These calculated values have been blurred a little, so none is exact

quartz (silicon dioxide) (P3221, #154), aluminum incorporated on the silicon sublattice next to the hydrogen interstitial
functional: approximate HSE06
pairing energy for Fermi level at the valence band maximum (positive if bound): 0.39 eV

2H-aluminum nitride, carbon incorporated on the nitrogen sublattice next to a vacancy on the aluminum sublattice
functional: approximate HSE06
remark: C_N–v_Al can rearrange into a lower defect
(2−/3−) CTL above the VBM: 3.51 eV

IGZO (P2/m, #10), tin incorporated on the indium sublattice next to a vacancy on the indium sublattice, ordered alloy phase
functional: approximate HSE06
remark: Sn_In–v_In(+2) can rearrange into a lower defect; the host may rearrange around Sn_In–v_In(+2); a lower state of Sn_In–v_In(+2) may be missing; the host may rearrange around v_In(0)
pairing energy for Sn_In^{+} + V_In^{0} + h⁺ ⇌ (Sn_In–V_In)^{2+} (positive if bound): 0.47 eV

monoclinic hafnium dioxide, silicon incorporated on the hafnium sublattice next to the fluorine interstitial
functional: approximate HSE06
remark: the host may rearrange around Si_Hf–F_i(0); Si_Hf–F_i can rearrange into a lower defect; the host may rearrange around F_i(0); F_i can rearrange into a lower defect
pairing energy for neutral defects (positive if bound): 0.92 eV

ZB indium(III) phosphide, indium–phosphorus divacancy
functional: approximate HSE06
remark: v_In can rearrange into a lower defect
pairing energy for V_In^{3-} + V_P^{+} ⇌ (V_In–V_P)^{2-} (positive if bound): 1.87 eV

Y3Al5O12 (Ia-3d), Ni migration by the interstitial mechanism, garnet, charge +2, unpaired electrons: 2
functional: approximate r2SCAN
3D migration energy barrier E_m: 0.35 eV

HZO (Pc, #7), nitrogen incorporated on the oxygen sublattice next to scandium incorporated on the hafnium sublattice, ordered alloy phase
functional: approximate HSE06
pairing energy for neutral defects (positive if bound): 1.08 eV

sapphire (aluminium oxide), lanthanum incorporated on the aluminum sublattice next to zirconium incorporated on the aluminum sublattice
functional: approximate HSE06
(3+/2+) CTL above the VBM: 0.02 eV

monoclinic gallia, sulfur incorporated on the oxygen sublattice next to zirconium incorporated on the gallium sublattice
functional: approximate HSE06
remark: S_O–Zr_Ga(+5) may not be converged; the host may rearrange around S_O–Zr_Ga(+5); S_O(+4) may not be converged; the host may rearrange around S_O(+4)
pairing energy for Fermi level at the host's own trapped hole's level (positive if bound): -1.34 eV

aluminum arsenide (F-43m, #216), migration of the phosphorus interstitial, zinc-blende, charge state +1
functional: approximate r2SCAN
3D migration energy barrier E_m: 0.53 eV

wurtzite beryllia (P63mc, #186), vacancy on the oxygen sublattice
functional: approximate HSE06
remark: some electrons of v_O(-4) may be the host's own; v_O(-4) has rearranged away from the named sites; v_O(-4) may not be converged; the host may rearrange around v_O(-4)
(2−/4−) CTL above the VBM: 8.43 eV

zinc-blende ZnTe, chlorine incorporated on the tellurium sublattice next to nitrogen incorporated on the tellurium sublattice
functional: approximate HSE06
pairing energy for Cl_Te^{+} + N_Te^{-} ⇌ (Cl_Te–N_Te)^{0} (positive if bound): 0.47 eV

beta-silicon nitride (P63/m, #176), carbon incorporated on the nitrogen sublattice next to magnesium incorporated on the silicon sublattice
functional: approximate HSE06
remark: C_N–Mg_Si can rearrange into a lower defect
pairing energy for neutral defects (positive if bound): 2.02 eV

bixbyite In2O3 (Ia-3), N on O's site next to Zr on In's site
functional: approximate HSE06
remark: N_O–Zr_In(+5) may not be converged; N_O(+5) may not be converged
pairing energy for Fermi level at the host's own trapped hole's level (positive if bound): -1.46 eV

wurtzite GaN (P63mc), Ge on Ga's site next to interstitial F
functional: approximate HSE06
(2+/0) CTL above the VBM: 0.29 eV

hexagonal La2O3 (P-3m1), O vacancy
functional: approximate HSE06
(2+/+) CTL below the CBM: 2.05 eV